formula; space group; theory; remark; top optical phonon [cm-1]
monoclinic ZnPdGaO4; C2/m; ML-r²SCAN; without LO-TO splitting; 655
monoclinic C2H7NS; Cc; ML-r2SCANh; without LO-TO splitting; 3531
trigonal Rb3LuIn2Pd4F20; P3m1; ML-r²SCAN; without LO-TO splitting; 584
monoclinic Co6NiPt; C2/m; ML-r²SCAN; without LO-TO splitting; 281
orthorhombic Mg2SiGeO6; Cmme; ML-r²SCAN; without LO-TO splitting; 1002
triclinic GdBiO2I2; P1; ML-r²SCAN; without LO-TO splitting; 514
rhombohedral Ca3Sc4O9; R32; ML-r²SCAN; without LO-TO splitting; 711
trigonal Sc2Ge11B2N10O13; P3_1; ML-r²SCAN; without LO-TO splitting; 1230
rhombohedral LN (LiNbO3); R-3c; ML-B3LYP; without LO-TO splitting; 889
monoclinic Zn2V4O9; C2/c; ML-r2SCAN+U; without LO-TO splitting; 709
triclinic Hf2ON2; P1; ML-r²SCAN; without LO-TO splitting; 785
monoclinic BaCoSbO5; C2/c; ML-r2SCAN+U; without LO-TO splitting; 776
monoclinic Li2MnO3; C2/m; ML-r2SCAN+U; without LO-TO splitting; 660
tetragonal Ba3Tl2Cr12S24; I-4m2; ML-r²SCAN; without LO-TO splitting; 388
monoclinic strontium aluminum fluoride (SrAlF5); C2/c; ML-r²SCAN; without LO-TO splitting; 677
orthorhombic V2BiO5; Fddd; ML-r2SCAN+U; without LO-TO splitting; 775